Surrogate-model predictions

When Sc at the Al position next to Si at the Al position in theta-Al2O3 is calculated with ML-estimated HSE06 hybrid DFT, the binding energy Eb for neutral defects (positive means attraction) is 0.28 eV. When Ga at the In position next to an O-site vacancy in cubic In2O3 is calculated with ML-predicted HSE06 hybrid DFT, the binding energy Eb for (Ga_In-V_O)•• formed from Ga_In× + V_O•• (positive means attraction) is 0.49 eV. We ran ML-estimated r2SCAN meta-GGA on diffusion of interstitial Fe in tetragonal OSn (No. 129) (q = +1) and found that its migration barrier is 0.49 eV. We ran estimated HSE06 hybrid DFT on Ag on Zr's site next to Si on Zr's site in ZrSiO4 (I41/amd) (remark: shallow levels aren't counted) and found that its (3-/4-) level relative to the valence band maximum is 5.94 eV. When Ge on Al's site next to Mn on Al's site in wurtzite AlN (P63mc) is calculated with ML-HSE06 hybrid DFT, the binding energy Eb for (Ge_Al-Mn_Al)′′ formed from Ge_Al′ + Mn_Al′ (positive means attraction) is -0.16 eV. We ran surrogate HSE06 hybrid DFT on Mg at the In position next to the Co interstitial in GaInO4Zn (No. 10) (ordered mixed crystal) (remark: shallow levels aren't counted) and found that its (+/0) level's depth below the conduction band minimum is 0.45 eV. When a substitutional Ag atom next to a substitutional Pd atom in Si is calculated with surrogate HSE06 hybrid DFT (remark: shallow levels aren't counted), the (+/0) level relative to the valence band maximum is 0.32 eV. When Re on Ce's site next to Sc on Ce's site in ceria (CeO2) (Fm-3m) is calculated with surrogate HSE06 hybrid DFT, the binding energy Eb for (Re_Ce-Sc_Ce)• formed from Re_Ce•• + Sc_Ce′ (positive means attraction) is 0.61 eV. When diffusion of interstitial Fe in zircon-type HfO4Si (No. 141) (q = +4) is calculated with surrogate r2SCAN meta-GGA, the migration barrier is 0.83 eV. We ran estimated r2SCAN meta-GGA on diffusion of interstitial N in α-quartz GeO2 (No. 152) (q = -3) and found that its migration barrier is 1.56 eV. When N at the O position next to the Cr interstitial in monoclinic HfO2 is calculated with ML-predicted HSE06 hybrid DFT, the binding energy Eb for (N_O-Cr_i)••• formed from N_O× + Cr_i••• (positive means attraction) is 1.6 eV. We ran surrogate HSE06 hybrid DFT on Cl on N's site next to P on N's site in Si2N2O (Cmc21) and found that its binding energy Eb for (Cl_N-P_N)•• formed from Cl_N•• + P_N× (positive means attraction) is 0.23 eV.